Machine-learning estimates, not calculations

{"compound": "Fddd TiSi2(001) on P4mm PbTiO3(100)", "method": "ML-r2SCAN+rVV10", "remark": "this method failed a lab check: work of separation", "interfacial work of separation [J m-2]": 1.7}
{"compound": "ZrSi₂ (021) on Hf₂Ge (211)", "method": "ML-r2SCAN+rVV10", "interfacial work of separation [J m-2]": 3.13}
{"compound": "Sc₃InN (100) on BaS₃ (001)", "method": "ML-r2SCAN+rVV10", "remark": "this method failed a lab check: work of separation", "interfacial work of separation [J m-2]": 3.66}
{"compound": "Pb₂O₃ (101̄) on AlO₂H (100)", "method": "ML-r2SCAN+rVV10", "interfacial work of separation [J m-2]": 0.78}
{"compound": "CoPt (001) on BaSiN₂ (010)", "method": "ML-r2SCAN+rVV10", "remark": "this method failed a lab check: work of separation", "interfacial work of separation [J m-2]": 0.74}
{"compound": "Cu₃Au (111)/B-terminated aluminium diboride-structured NbB₂ (0001) interface", "method": "ML-r2SCAN+rVV10", "remark": "this method has passed no lab check, and failed one on pairs that react", "interfacial work of separation [J m-2]": 3.07}
{"compound": "P63/mmc Sr(10-11) on P-3m1 Nd2O3(0001)", "method": "ML-r2SCAN+rVV10", "remark": "this method failed a lab check: work of separation", "interfacial work of separation [J m-2]": 0.78}
{"compound": "Rh₂P (111) on CuS (0001)", "method": "ML-r2SCAN+rVV10", "interfacial work of separation [J m-2]": 2.18}
{"compound": "TiRu (111) on Li₂Se (111)", "method": "ML-r2SCAN+rVV10", "remark": "this method failed a lab check: work of separation", "interfacial work of separation [J m-2]": 1.85}
{"compound": "Pm-3m NdB6(111) on Amm2 BaTiO3(010)", "method": "ML-r2SCAN+rVV10", "remark": "this method failed a lab check: work of separation", "interfacial work of separation [J m-2]": 1.16}
{"compound": "Na (100) on Fe (110)", "method": "ML-r2SCAN+rVV10", "interfacial work of separation [J m-2]": 1.4}
{"compound": "CuTe (001) on NaInS₂ (101̄1)", "method": "ML-r2SCAN+rVV10", "remark": "this method failed a lab check: work of separation", "interfacial work of separation [J m-2]": 0.23}
{"compound": "TiGa₃ (112) on LuIr₂ (110)", "method": "ML-r2SCAN+rVV10", "interfacial work of separation [J m-2]": 3.88}
{"compound": "Mo₃B₂ (201) on Na (110)", "method": "ML-r2SCAN+rVV10", "interfacial work of separation [J m-2]": 1.58}
{"compound": "Be (0001) on PrMg (100)", "method": "ML-r2SCAN+rVV10", "interfacial work of separation [J m-2]": 2.34}
{"compound": "AlGaAs₂ (100) [zincblende (110)] on CaHBr (001)", "method": "ML-r2SCAN+rVV10", "interfacial work of separation [J m-2]": 0.22}